crystal & space group & theory & plasma frequency ω$_{p}$ [eV] \\
\hline
Pt2ZnSc & P4/mmm & ML-DFT (r2SCAN) & 6.16 \\